Neural-network predictions for materials that may not exist (not simulated directly).

We ran ML-DFT (r2SCAN) on a (100) slab of barium calcium zirconium oxide (BaCa2Zr2O7) in Imm2 and found that its E_vac − E_VBM is 4.6 eV.
When a (111) slab of rubidium aluminum telluride (RbAlTe2) in C2/c is calculated with ML-r2SCAN+rVV10, the E_vac − E_VBM is 4.7 eV.
We ran ML-DFT (r2SCAN) on a (010) slab of barium gold tin sulfide (BaAu2SnS4) in C2221 and found that its E_vac − E_VBM is 4.5 eV.
We ran ML-DFT (r2SCAN) on a (100) slab of strontium indium aluminum oxide (Sr2InAlO5) in P21/c and found that its E_vac − E_VBM is 5.8 eV.